# Estimates from a network trained on simulations for real and hypothetical materials (not simulated directly)

Within ML-r²SCAN+rVV10, Pt(111) on N-ended Ta2N(0001) (ε-Fe2N structure) (remark: this method failed a lab check) is found to have an ideal work of separation (W_sep) of 2.25 J/m^2.

Within ML-r²SCAN+rVV10, monolayer h-BN on Ti(11-20) is found to have an unrelaxed work of separation W_sep of 1.41 J/m^2.

Migration of the Zn vacancy in Ca3Zn9Si2 (space group Immm, No. 71) (path: the easiest) was studied in ML-r²SCAN on a learned potential's paths, where its migration energy barrier equals 0.48 eV.

Within ML-r²SCAN with HSE06 band edges, interstitial O in La3B5O12 (space group Pmna) (in the growth that favours it most) (remark: further charges may be stable) is found to have a formation energy with the Fermi level at midgap of 1.72 eV.

Within ML-DD-RSH-CAM, the N_O defect in Sr7Zr(BO3)6 (space group R-3, No. 148) (remark: further charges may be stable) is found to have a (+/0) donor level above the valence band of 1.96 eV.

Within ML-r2SCAN, Ba4Zn8In2Ag5 (space group P2_1/c, No. 14) is found to have a Drude plasma energy ħΩ_p of 2.92 eV.

glassy Al0.5Si0.26Y0.15Ta0.09O1.72 was studied in an ML model of a learned potential, where its mass per unit volume equals 3.64 g cm⁻³.

Within ML-r²SCAN+rVV10, glassy Sn0.42Si0.3In0.15Ga0.13O1.86 (remark: a learned potential made the glass) is found to have a density (d) of 5.14 g cm⁻³.